Neural-network predictions for known or invented materials:

NbPd3 (Pmmn)
functional: ML-r2SCAN
bulk modulus B: 217 GPa

P<sub>60</sub>H<sub>18</sub>B<sub>22</sub> glass (ρ = 2.053 g/cm³)
functional: ML-r2SCAN+rVV10
remark: a learned potential made the glass; the potential biases the coordination
average number of nearest neighbors per atom: 4.1